Rough figures, taken from calculations and perturbed at random.

With the approximate HSE06 hybrid DFT functional, the binding energy (positive if they attract) (between neutral defects) for the H_i–F_O center in rutile SnO2 (P4_2/mnm, tetragonal) works out to about -0.3 eV.
The approximate r²SCAN (Ansatz, relaxing) data give the segregation energy per defect for a (11-23) grain boundary in Ru, second form, with S in hole 1 as -2.60 eV.
The approximate HSE06 hybrid DFT functional places the binding energy (positive if they attract) (between neutral defects) for Mg on C's site next to N on C's site in C (Fd-3m) at about 5.57 eV.
The binding energy (positive if they attract) (between neutral defects) for the F_i–N_C center in 4H-SiC, according to approximate HSE06 hybrid DFT, is 4.0 eV.
Our approximate HSE06 hybrid DFT estimate of the migration barrier (along [0 0 1]) for the gallium–vacancy pair moving on the tin sublattice in rutile SnO2 (P4_2/mnm, tetragonal, net charge -5) (remark: r2SCAN's barrier changed by -0.32 eV from the smaller supercell to the larger, so it may not be converged in the cell's size; The guest and the vacancy have formal charges of one sign, so they may repel, and be kept together only by the definition) is 1.78 eV.
What does approximate HSE06 hybrid DFT give for the top of the highest hop in which the guest moves of the zirconium–vacancy pair moving on the yttrium sublattice in rhombohedral YOF (R-3m, rhombohedral, doubly negative) (remark: In r2SCAN the search met a form with two or more host atoms on other elements' sites, 3.0 eV under the path's top)? 3.32 eV.
System: the Cr_i–In_Si center in Si; functional: approximate HSE06 hybrid DFT; binding energy (positive if they attract) (between neutral defects): about 1.24 eV.
Applied to La on Zr's site next to interstitial H in HfZrO4 (Pc, an ordered alloy), approximate r2SCAN meta-GGA gives the binding energy (positive if they attract) (La_Zr(-1) + H_i(+1) → La_Zr–H_i(0)) as 0.23 eV.
Estimated electron barrier from the lower sheet into the upper for a HfNCl/MoS2 heterobilayer (approximate r²SCAN+rVV10 with HSE06 band edges): 0.09 eV.
System: the N_S–N_S center in 2H-MoS2 (P6_3/mmc, hexagonal); functional: approximate HSE06 hybrid DFT; metastable transition level below conduction band (0/-1): about 0.4 eV.
Density functional theory with approximate HSE06 (VASP, unrelaxed) puts the shift of the electron barrier for the S_Si defect with 2 Ge and 2 Si in its coordination shell at site 3 in plane 4 of the Si0.5Ge0.5/a-Ti0.50(Si,Ge)0.50 junction (wide sample 3) at about -0.6 eV.
For interstitial Na at the Ge/Si(001) interface (sheet concentration of 1.69×10¹⁴ atoms/cm²), the segregation energy (from the interior of Si) at the approximate r2SCAN meta-GGA level of theory is -0.31 eV.
The short answer is that the approximate r²SCAN with HSE06 band edges hole barrier for Mo on BeTe(110) (remark: this method failed a lab check: a barrier's change between two contacts on one III–V crystal; this method failed a lab check: a barrier's change between two nitrides or other such compounds on Si or Ge) is 1.02 eV.
If approximate r2SCAN meta-GGA is used for the vanadium–vacancy pair moving on the cobalt sublattice in hcp Co (P6_3/mmc, hexagonal), the resulting activation energy of diffusion is 2.6 eV.
Approximate r2SCAN meta-GGA puts the upper bound on the migration barrier (in all three dimensions) for S migration by the interstitial mechanism in AlN (P63mc, wurtzite, charge -2) (remark: r2SCAN's barrier changed by +0.35 eV from the smaller supercell to the larger, so it may not be converged in the cell's size) at 1.88 eV.
The segregation energy per defect that approximate r2SCAN meta-GGA assigns to a Σ3(112) twin boundary in W with H occupying interstitial position 1 is about -0.86 eV.
